Estimated by a model fitted to DFT

formula & theory & remark & work of separation [J/m²] \\
\hline
I4/mmm VNi3(112) on P-3m1 HfTe2(0001) & ML-predicted r2SCAN+rVV10 & - & 1.38 \\
Rb$_{2}$HgO$_{2}$(001)/titanium dioxide (112) [I4$_{1}$/amd] junction & ML-predicted r2SCAN+rVV10 & - & 0.29 \\
tantalum diboride (0001)/molybdenum(111) junction & ML-predicted r2SCAN+rVV10 & - & 4.99 \\
Fm-3m Co2MnGa(110) on P4/nmm LaOF(100) & ML-predicted r2SCAN+rVV10 & this method failed a lab check: work of separation & 1.54 \\